Surrogate-model predictions

## Li2CeP2(10-11) with an YIr2(110) overlayer
ML-r2SCAN+rVV10 results
remark: this method failed a lab check: work of separation
separation work: 2.64 J/m^2

## Cmcm BaPd(010) on I-4 BAsO4(100)
ML-r2SCAN+rVV10 results
remark: this method failed a lab check: work of separation
separation work: 0.98 J/m^2

## Fm-3m LaSe(100) on P63mc CdSe(10-10)
ML-r2SCAN+rVV10 results
remark: this method failed a lab check: work of separation
separation work: 0.82 J/m^2

## I41/a BaWO4(112) on P4/nmm SnO(001)
ML-r2SCAN+rVV10 results
separation work: 0.36 J/m^2

## K2O(111) with a SrPd5(10-10) overlayer
ML-r2SCAN+rVV10 results
remark: this method failed a lab check: work of separation
separation work: 0.99 J/m^2

## BaSrTi2O6(110) [perovskite (100)] with a Ge(110) overlayer
ML-r2SCAN+rVV10 results
separation work: 0.79 J/m^2

## RbMnF3(100) with a UO3(100) overlayer
ML-r2SCAN+rVV10 results
separation work: 0.98 J/m^2

## YZn(111) with a Ni2In3(10-10) overlayer
ML-r2SCAN+rVV10 results
separation work: 3 J/m^2

## ScPtSb(110) with a HgCdTe2(112) [zincblende (110)] overlayer
ML-r2SCAN+rVV10 results
separation work: 1.45 J/m^2

## Pnma TiB(101) on I4/mmm Mn3Ga(001)
ML-r2SCAN+rVV10 results
separation work: 4.28 J/m^2

## Pnma Co2Si(100) on P4/mcc NbTe4(110)
ML-r2SCAN+rVV10 results
separation work: 2.28 J/m^2

## KN3(100) with a Pt(110) overlayer
ML-r2SCAN+rVV10 results
remark: this method failed a lab check: work of separation
separation work: 0.93 J/m^2

## Tm(0001) with a W2C(010) overlayer
ML-r2SCAN+rVV10 results
separation work: 4.44 J/m^2

## Ir(111) on Mg-ended KMgF3(001) (cubic perovskite structure)
ML-r2SCAN+rVV10 results
remark: this method failed a lab check: a work of adhesion's change between two substrates
ideal work of separation (W_sep): 0.57 J/m^2

## P-3m1 Sc2C(0001) on Fm-3m BaF2(111)
ML-r2SCAN+rVV10 results
remark: this method failed a lab check: work of separation
separation work: 0.92 J/m^2

## Rh(100) with a LaS(100) overlayer
ML-r2SCAN+rVV10 results
separation work: 2.92 J/m^2

## PbSe(111) with a Tc(0001) overlayer
ML-r2SCAN+rVV10 results
remark: this method failed a lab check: work of separation
separation work: 1.35 J/m^2

## Ni(111)/RuSi(110) (caesium chloride structure)
ML-r2SCAN+rVV10 results
remark: this method has passed no lab check, and failed one on pairs that react
ideal work of separation (W_sep): 3.99 J/m^2

## Pm-3m VIr3(110) on P21/c LaTaO4(100)
ML-r2SCAN+rVV10 results
remark: this method failed a lab check: work of separation
separation work: 2.04 J/m^2

## Ba2ZnN2(001) with a LiCl(100) overlayer
ML-r2SCAN+rVV10 results
separation work: 0.43 J/m^2

## CrB(010) with a Hf5Si3(10-10) overlayer
ML-r2SCAN+rVV10 results
separation work: 4.63 J/m^2

## P4/mbm YB4(100) on I4/mmm Dy2O2Te(102)
ML-r2SCAN+rVV10 results
remark: this method failed a lab check: work of separation
separation work: 1.95 J/m^2

## In(101) on C(0001) (graphite structure)
ML-r2SCAN+rVV10 results
remark: this method failed its lab check
ideal work of separation (W_sep): 0.25 J/m^2

## monoclinic Al2O3(100) with a RbI(110) overlayer
ML-r2SCAN+rVV10 results
separation work: 0.25 J/m^2